Surrogate-model predictions

{"compound": "P6/mmm YB2(10-11) on Fmmm Cs2P3(001)", "method": "ML-estimated r2SCAN+rVV10", "remark": "this method failed a lab check: work of separation", "W_sep [J m⁻²]": 0.38}